However they are worded, all statements below give machine-learned estimates of the named method's results, not calculations or measurements. Some random noise has been added.

System: a single Cr interstitial at the Si (111) face beneath a layer of TiGe2 (remark: an idealized interface); functional: ML-DFT (r2SCAN); segregation energy per dopant atom: -1.9 eV.
Note on a Mn interstitial defect adjacent to a B interstitial defect (Mn_i–B_i) in tetragonal hafnium orthosilicate (HfSiO4) (I41/amd, tetragonal): pair binding energy for neutral defects (energy cost of separating the pair) with ML-hybrid DFT (HSE06) is 1.4 eV.
Q: What is the ML-hybrid DFT (HSE06) complex binding energy for neutral defects (energy cost of separating the pair) for a defect pair of interstitial Li and Mo on a lattice site in diamond cubic Si (Fd-3m)? A: about 1.7 eV.
Applied to the Sc_i defect at the plane of contact between Y2In and Si (001) (remark: an idealized interface), ML-DFT (r2SCAN) gives the segregation energy (final minus initial energy as the dopant leaves the semiconductor interior for the best interface site) as -0.8 eV.
Within ML-r²SCAN+rVV10, the interfacial work of separation (both surfaces relaxed, impurity retained by the one that binds it more strongly) for the interface between Rh (001) and corundum-type Ga2O3 (11-20) containing 2.6e14 C atoms per square centimetre (remark: this method failed a lab check: a work of adhesion's change between two substrates) comes to about 1.6 J/m².
If ML-hybrid DFT (HSE06) is used for the Cl–Si complex (Cl_i–Si_O) in beta-Ga2O3, the resulting binding energy (positive if they attract) (between neutral defects) is 3.27 eV.
Density functional theory with ML-hybrid DFT (HSE06) puts the binding energy for neutral pair from neutral constituents (positive = bound) for a hafnium–ruthenium defect pair (Hf_i–Ru_i) in zinc-blende SiGe (long-range-ordered alloy) at 1.3 eV.
Density functional theory with ML-hybrid DFT (HSE06) puts the binding energy (positive = bound) for neutral defects for titanium at a substitutional site adjacent to interstitial vanadium in α-germanium at 1.9 eV.
The value we adopt for the ML-r²SCAN+rVV10 relaxed separation work (lower of the values for leaving the impurity on the film or on the substrate) of the interface between Cu (111) and ZnTiO3 (0001) containing 1.1e15 atoms/cm² of C (remark: this method failed a lab check: a work of adhesion's change between two substrates) is 0.6 J/m².
Based on ML-r²SCAN+rVV10, the relaxed separation work (lower of the values for leaving the impurity on the film or on the substrate) for a film of Ga (010) on AlF3 (10-10) with H at 2.5 atoms per nm² at the interface (remark: this method failed a lab check: a work of adhesion's change between two substrates) is estimated at 0.22 J/m².
For reference, the ML-DFT (r2SCAN) interfacial segregation energy for an interstitial Mo atom at the junction of Yb and Si (001) (remark: an idealized interface) is about -1.65 eV.
Note that the ML-DFT (r2SCAN) interfacial segregation energy (energy at the preferred interface site, taking the semiconductor interior as zero) for a substitutional Bi atom at an interface site in the NbN/Ge (001) stack (remark: an idealized interface) is about -1.5 eV.
The value we adopt for the ML-DFT (r2SCAN) dopant segregation energy of an interstitial Ti atom where NbPt2 (relaxed from COD 1523673) meets SiGe (110) (remark: an idealized interface) is -1.9 eV.
Within the ML-r²SCAN+rVV10 approximation, the relaxed film-substrate work of separation for Sn (100) on PtSi (111) with F at a coverage of 0.50 ML between them (remark: this method has passed no lab check, and failed one on pairs that react) takes the value 0.78 J/m².
For the Cu–Na complex (CuIn–NaIn) in bixbyite In2O3 (Ia-3), the pair binding energy for neutral defects (positive means attraction) at the ML-hybrid DFT (HSE06) level of theory is 1.0 eV.
